Q: What does ML-r2SCAN0 give for Sc2ZrO5 (#9)?
A: The ε_s is 16.7.

Task: estimate the ML-DFT (r2SCAN) result for Zr4WMo7O32 (#1).
Answer: ε_s 12.9

Task: estimate the ML-r2SCAN and PBEsol+U result for Mg2Al3CrS8 (#166).
Answer: ε_s 10.8

Task: estimate the ML-r2SCAN+U, with HSE06's ε∞ result for LuRuS4 (#13).
Answer: ε_s 23.3

Q: What does ML-DFT (r2SCAN) give for Sr3Mn2N4 (#84)?
A: The ε_s is 19.9.

Q: What does ML-r2SCAN+U and HSE06 give for orthorhombic holmium orthoaluminate?
A: The ε_s is 15.8.

Q: What does ML-r2SCAN+U and PBEsol+U give for RbMo3Cl9 (#162)?
A: The ε_s is 5.96.

Task: estimate the ML-r2SCAN and r2SCAN+rVV10 result for RbKCl2 (#63).
Answer: ε_s 4.99

Task: estimate the ML-r2SCAN and HSE06 result for Li7Ga8AgTe14Se2 (P-1).
Answer: ε_s 9.3

Task: estimate the ML-DFT (r2SCAN) result for La6YBe6Bi3O21 (#4).
Answer: ε_s 28.1

Task: estimate the ML-DFT (r2SCAN) result for Sr2BiRhO6 (C2/m).
Answer: ε_s 26.1

Q: What does ML-r2SCAN and r2SCAN+rVV10 give for Ag2InGaS2Se2 (#25)?
A: The ε_s is 10.2.

Task: estimate the ML-DFT (r2SCAN) result for LaHg2NbP4 (Pmn21).
Answer: ε_s 21.9

Q: What does ML-r2SCAN and PBEsol give for Gd2SiS2O3 (#115)?
A: The ε_s is 16.7.

Q: What does ML-DFT (r2SCAN) give for SrCa2AlN3 (#14)?
A: The ε_s is 18.6.

Q: What does ML-DFT (r2SCAN) give for HgSc2Se4 (#15)?
A: The ε_s is 23.4.

Task: estimate the ML-r2SCAN+rVV10 result for Ba9InFe9Se22 (P63mc).
Answer: ε_s 14.6

Q: What does ML-r2SCAN+U+rVV10 and HSE06 give for Cs3CoCl5 (#62)?
A: The ε_s is 5.72.

Q: What does ML-DFT (r2SCAN) give for Ba2Sr2SiH8C (#44)?
A: The ε_s is 12.8.

Task: estimate the ML-DFT (r2SCAN) result for Sc3AgSnSe5O (#1).
Answer: ε_s 32.0

Q: What does ML-r2SCAN+U and HSE06 give for Cu2Mo3O8 (#186)?
A: The ε_s is 14.1.

Q: What does ML-r2SCAN and r2SCAN+rVV10 give for Ba3ZrHgTe2Se4 (#8)?
A: The ε_s is 19.7.

Q: What does ML-r2SCAN+U and HSE06 give for Mg2ScNi2MoO8 (#5)?
A: The ε_s is 14.2.

Q: What does ML-DFT (r2SCAN) give for Ca2YTe2O8(PO4) (#88)?
A: The ε_s is 11.8.

Q: What does ML-r2SCAN and r2SCAN+rVV10 give for K2CuNbSe4 (Fddd)?
A: The ε_s is 8.1.

Task: estimate the ML-DFT (r2SCAN) result for KY2AgS4 (#63).
Answer: ε_s 14.5

Q: What does ML-DFT (r2SCAN) give for pyrochlore dysprosium stannate?
A: The ε_s is 18.3.

Task: estimate the ML-DFT (r2SCAN) result for Al5As3Se3 (#90).
Answer: ε_s 9.1

Task: estimate the ML-r2SCAN and r2SCAN+rVV10 result for FrRb2CuS2 (P21).
Answer: ε_s 7.1

Task: estimate the ML-HSEsol result for Ba3Al2N4 (#62).
Answer: ε_s 25.6

Q: What does ML-r2SCAN+rVV10 and PBEsol+U give for Mn2B2S5 (#164)?
A: The ε_s is 10.9.

Q: What does ML-HSE06+D3 give for NaZnInS3 (#160)?
A: The ε_s is 11.2.